ML estimates for possibly hypothetical materials.

| formula | symmetry | case | theory | remark | (+1/0) defect level above the top of the valence band [eV] |
|---|---|---|---|---|---|
| Hf3N4 | I-43d | Nb at the Hf position (Nb_Hf) | ML-hybrid DFT (HSE06) | further charges may be stable | 1.74 |
| Bi2Te2O | R-3m | O on Bi's site | ML-DD-RSH-CAM | further charges may be stable | 0.16 |
| Mg2GaSbN4 | Pmn21 | interstitial H | ML-r2SCAN with HSE06 band edges | further charges may be stable | 2.59 |
| ScVO2(SeO3)2 | P21/c | Li interstitial defect (Li_i) | ML-hybrid DFT (HSE06) | further charges may be stable | 2.32 |
| SrLu2Si3O10 | P-1 | Cr at the Lu position (Cr_Lu) | ML-r2SCAN with HSE06 band edges | further charges may be stable | 1.59 |
| GaAlN2 | P3m1 | Ag on Ga's site | ML-r2SCAN with HSE06 band edges | further charges may be stable | 0.97 |
| Mg2HgZnS4 | Pmn21 | Hg vacancy | ML-r2SCAN with HSE06 band edges | further charges may be stable | 0.73 |
| Sr2PaScAs4 | P2/m | Sc self-interstitial (Sc_i) | ML-r2SCAN+rVV10 with HSE06 band edges | further charges may be stable | 0.59 |
| ordered In0.75Ga0.25As | P-43m | H interstitial defect (H_i) | ML-DD-RSH-CAM | further charges may be stable | 0.63 |
| K3AlAs2 | P-1 | Ba at the K position (Ba_K) | ML-r2SCAN+rVV10 with HSE06 band edges | further charges may be stable | 1.01 |
| Sr3(ScO3)2 | Pnnm | Sc self-interstitial (Sc_i) | ML-hybrid DFT (HSE06) | further charges may be stable | 4.31 |
| Ca2Sn7O16 | P-4b2 | vacant Sn site (Va_Sn) | ML-r2SCAN with HSE06 band edges | further charges may be stable | 1.30 |
| La2BiTaO7 | C2221 | antisite O on the Ta sublattice (O_Ta) | ML-r2SCAN with HSE06 band edges | further charges may be stable | 0.52 |
| K2CaPbO4 | P2/c | K on Ca's site | ML-hybrid DFT (HSE06) | further charges may be stable | 0.47 |
| TbVO4 | I41/amd | V on Tb's site | ML-hybrid DFT (HSE06) | further charges may be stable; 4f levels left out | 1.91 |
| PbSe | Fm-3m | La at the Pb position (La_Pb) | ML-DD-RSH-CAM | further charges may be stable | 0.68 |
| Ca2Hf3O8 | R-3m | N at the O position (N_O) | ML-r2SCAN with HSE06 band edges | further charges may be stable | 1.44 |
| AlN | P63mc | Ti at the Al position (Ti_Al) | ML-hybrid DFT (HSE06) | further charges may be stable | 3.69 |
| Cs4WS5 | P21/m | Cs self-interstitial (Cs_i) | ML-DD-RSH-CAM | further charges may be stable | 2.22 |
| CaSc2TiO6 | R3 | Nb at the Ti position (Nb_Ti) | ML-hybrid DFT (HSE06) | further charges may be stable | 4.31 |
| La5O2PS4 | C2/m | vacant S site (Va_S) | ML-r2SCAN with HSE06 band edges | further charges may be stable | 1.47 |
| CsNaO | I4/mmm | Na self-interstitial (Na_i) | ML-r2SCAN+rVV10 with HSE06 band edges | further charges may be stable | 3.05 |
| InMoO4(O2) | Imm2 | interstitial Mo | ML-r2SCAN with HSE06 band edges | further charges may be stable | 2.82 |
| MgHfN2 | P3m1 | Fe at the Hf position (Fe_Hf) | ML-DD-RSH-CAM | further charges may be stable | 0.23 |
| CdZnTe2 | Cm | Te on Cd's site | ML-r2SCAN+rVV10 with HSE06 band edges | further charges may be stable | 0.39 |
| BaYCuTe3 | Cmcm | Zr at the Y position (Zr_Y) | ML-r2SCAN+rVV10 with HSE06 band edges | further charges may be stable | 0.81 |
| MgCaSe2 | R3m | interstitial Se | ML-r2SCAN+rVV10 with HSE06 band edges | further charges may be stable | 0.53 |
| HgSc2Se4 | Fd-3m | vacant Hg site (Va_Hg) | ML-r2SCAN with HSE06 band edges | further charges may be stable | 0.13 |
| GdLu7V8O32 | C2/c | vacant O site (Va_O) | ML-DD-RSH-CAM | further charges may be stable | 4.96 |
| SrAlF5 | C2/c | O on F's site | ML-hybrid DFT (HSE06) | further charges may be stable | 1.35 |
| Zn2SnO4 | Imma | interstitial H | ML-hybrid DFT (HSE06) | further charges may be stable | 2.82 |
| TiO2 | P21/c | Ga at the Ti position (Ga_Ti) | ML-r2SCAN with HSE06 band edges | further charges may be stable | 0.39 |